Learned estimates of DFT results for possibly hypothetical materials (not calculations):

Within ML-HSE06 with spin–orbit coupling, a GaP$_{0.4375}$As$_{0.5625}$/Ge heterostructure on a (001) AlAs$_{0.25}$P$_{0.75}$ substrate (remark: this method failed a lab check) is found to have a CBM of Ge relative to GaAs$_{0.5625}$P$_{0.4375}$ of -0.28 eV.
Within ML-HSE06 with spin–orbit coupling, a MgS/Al$_{0.0625}$In$_{0.9375}$As heterostructure on a (001) MgS$_{0.5}$Se$_{0.5}$ substrate (remark: this method failed a lab check) is found to have a CBM of In$_{0.9375}$Al$_{0.0625}$As relative to MgS of -1.20 eV.
Within ML-HSE06 with spin–orbit coupling, Si0.0625Ge0.9375/Ge on Ge(110) (remark: this method failed a lab check) is found to have a CBM of Ge relative to Si$_{0.0625}$Ge$_{0.9375}$ of 0.01 eV.
a Ga$_{0.5}$In$_{0.5}$As/GaSb$_{0.5625}$P$_{0.4375}$ heterostructure on a (001) InP substrate was studied in ML-HSE06 with spin–orbit coupling (remark: this method failed a lab check), where its CBM of GaP$_{0.4375}$Sb$_{0.5625}$ relative to In$_{0.5}$Ga$_{0.5}$As equals 0.70 eV.
a Zn$_{0.6875}$Mg$_{0.3125}$O/Ga$_{0.875}$In$_{0.125}$N heterostructure on a (10$\bar{1}$0) Al$_{0.625}$Ga$_{0.375}$N substrate was studied in ML-HSE06 with spin–orbit coupling (remark: this method failed a lab check), where its CBM of In$_{0.125}$Ga$_{0.875}$N relative to Mg$_{0.3125}$Zn$_{0.6875}$O equals -0.36 eV.
Within ML-HSE06 with spin–orbit coupling, GaAs/Zn0.5625Mg0.4375S0.625Te0.375 on ZnSe(001) (remark: this method failed a lab check) is found to have a CBM of Zn$_{0.5625}$Mg$_{0.4375}$S$_{0.625}$Te$_{0.375}$ relative to GaAs of 0.39 eV.
a CdSe$_{0.9375}$S$_{0.0625}$/Ga$_{0.3125}$In$_{0.6875}$As heterostructure on a (001) CdSe substrate was studied in ML-HSE06 with spin–orbit coupling (remark: this method failed a lab check), where its CBM of In$_{0.6875}$Ga$_{0.3125}$As relative to CdS$_{0.0625}$Se$_{0.9375}$ equals -0.27 eV.
Within ML-HSE06 with spin–orbit coupling, a Ge$_{0.90625}$Si$_{0.09375}$/Al$_{0.6875}$Ga$_{0.3125}$Sb$_{0.25}$P$_{0.75}$ heterostructure on a (001) In$_{0.375}$Al$_{0.625}$As substrate (remark: this method failed a lab check) is found to have a CBM of Al$_{0.6875}$Ga$_{0.3125}$Sb$_{0.25}$P$_{0.75}$ relative to Si$_{0.09375}$Ge$_{0.90625}$ of 0.13 eV.